Formula	Space group	Functional	Result
MgSiGe3N6	P6_322	ML-r2SCAN+rVV10	predicted direct band gap 2.89 eV
Ba4Sr15Ca5Sb4As12	P2_1/m	ML-r2SCAN + spin-orbit coupling	hole-band spin splitting 0.00 meV